Properties predicted by machine learning for known or invented materials (not first-principles results).

LaZn2 intermetallic in Fd-3m
functional: ML-DFT (r2SCAN)
ε_2 at 1.25 eV excluding the intraband (Drude) term: 44

scandium gallium germanide (ScGa5Ge2) in Immm
functional: ML-DFT (r2SCAN)
ε_2 at 1.25 eV excluding the intraband (Drude) term: 65

YMnAu6 in P4/mmm
functional: ML-DFT (r2SCAN)
ε_2 at 1.25 eV excluding the intraband (Drude) term: 25

Ba12Sr3Zr8TaAl15Ge3 in Pm
functional: ML-DFT (r2SCAN)
ε_2 at 1.25 eV excluding the intraband (Drude) term: 23

half-Heusler CdCuSb
functional: ML-DFT (r2SCAN)
ε_2 at 1.25 eV excluding the intraband (Drude) term: 6

ZrFePd4 intermetallic in Cmmm
functional: ML-DFT (r2SCAN)
ε_2 at 1.25 eV excluding the intraband (Drude) term: 25

TiNbMo2 intermetallic in F-43m
functional: ML-DFT (r2SCAN)
ε_2 at 1.25 eV excluding the intraband (Drude) term: 27

tantalum tin arsenide (Ta2SnAs2) in P4/mbm
functional: ML-DFT (r2SCAN)
ε_2 at 1.25 eV excluding the intraband (Drude) term: 26